Estimates, from a fitted model

For each compound: ML-estimated band-gap energy [eV]; ML-estimated heat of formation [eV/atom]; ML-estimated thermal conductivity k [W/(m K)]; ML-estimated Debye temperature Θ_D [K]; ML-estimated linear thermal expansion coefficient [10⁻⁶/K]
BiCsMgSe₃, 1.3 -1.01 0.427 154 21
Ge₀.₈Si₀.₂Se₂, 2.2 -0.40 1.60 192 11
cubic AsRb₃Se₃ (P2₁3), 2.2 -1.06 0.64 142 31
CsHgScSe₃, 2.2 -1.31 0.56 159 19
CsVO2 (R-3m), 1.4 -2.27 2.98 258 17
CuO₂V, 1.8 -1.87 5.0 446 9
monoclinic FO₄PZr (C2/m), 6.0 -3.25 4.23 486 4.4
K4SnTe4, 1.6 -0.97 0.68 133 30